Properties predicted by machine learning for possibly hypothetical materials (not simulated directly):

Calculations on TbHfMnMo5S10 (P-3m1) with ML-DD-r2SCANH with spin-orbit coupling (remark: 4f levels left out) yield a predicted band gap of 1.43 eV. Calculations on the (010) surface of YNbO3 (Pca21) (from the bulk band edges) with ML-hybrid DFT (HSE06) yield an ionization potential of 3.45 eV. Calculations on the (201) surface of Eu₂O (P4/mmm) with ML-DFT (r2SCAN) yield a surface energy of 0.63 J/m². With ML-DFT (r2SCAN), we obtain for the (130) surface of AlNi₃GeB₄W₃C (Amm2) a work function of 4.73 eV.